Surrogate-model predictions

Crystal  Method  Ideal work of separation (W_sep) [J/m²]
Cmcm YGe(001) on Fm-3m Al(100)  surrogate r²SCAN+rVV10  1.69
PdSb2(100) (Pa-3) covered by CoSn2(110) (I4/mcm)  surrogate r²SCAN+rVV10  1.59